A fitted model's guesses for known or invented materials (not calculations).

Zr0.74Te0.16Al0.1OxNy glass (N/(N+O) = 0.16)
functional: ML-r2SCAN+rVV10
remark: a learned potential made the glass
density ρ: 5.37 g cm⁻³

CaSnTe2 (No. 69)
functional: ML-r2SCAN+rVV10
hole effective mass: 0.157 m0

RbMnO4(001) surface (No. 62), from the bulk band edges
functional: ML-r²SCAN
ionisation energy: 7.71 eV

NH4Au(SGaN)2 (No. 2)
functional: ML-r2SCAN+rVV10
CBM effective mass: 0.44 m0

S30Sb24As19Si16Te11 glass
functional: ML-r2SCAN+D3
remark: a learned potential made the glass
E_form: -0.19 eV atom⁻¹

junction between InP and AlSb0.625P0.375 on GaAs(001)
functional: ML-HSE06 with spin–orbit coupling
remark: this method failed a lab check
conduction band offset of AlP0.375Sb0.625 with respect to InP: 0.16 eV

NaCuZrS3 (P2221)
functional: ML-r²SCAN
ε∞: 7.73

La6Y2P3S4N (No. 12)
functional: ML-PBEsol
shear modulus G: 49 GPa